C6H12SnN8O2 (C2/c)
functional: ML-r²SCAN+rVV10 and HSE06
electronic part of the relative permittivity (εel): 2.7

NbYO4 (P-1)
functional: ML-DFT (r2SCAN)
electronic part of the relative permittivity (εel): 4.5

Cu2CoAs2O8 (P-1)
functional: ML-r²SCAN+U and HSE06
electronic part of the relative permittivity (εel): 3.6

Al4Y4O11F2 (Pmn21)
functional: ML-hybrid DFT (HSE06)
electronic part of the relative permittivity (εel): 3.3

schafarzikite-type NiSb2O4
functional: ML-hybrid DFT (HSE06)
electronic part of the relative permittivity (εel): 4.4

Ga4Ac4P2H2O9 (P3)
functional: ML-HSE06, on the structure from r²SCAN+U
electronic part of the relative permittivity (εel): 4.6

CaGe2Al2O6 (R-3)
functional: ML-hybrid DFT (HSE06)
electronic part of the relative permittivity (εel): 3.2

KSbO3 (Fd-3m)
functional: ML-DFT (r2SCAN)
electronic part of the relative permittivity (εel): 3.3

RbLiBSbH4O8 (P21/c)
functional: ML-DFT (r2SCAN)
high-frequency dielectric constant ε∞ (r2SCAN): 2.5

InCu2KF8 (I422)
functional: ML-hybrid DFT (HSE06)
electronic part of the relative permittivity (εel): 2.2

Rb2SiAs2 (Ibam)
functional: ML-DFT (r2SCAN)
high-frequency dielectric constant ε∞ (r2SCAN): 5.5

ZrSc2K2Se6 (P-1)
functional: ML-r²SCAN and r²SCAN+rVV10
electronic part of the relative permittivity (εel): 6.4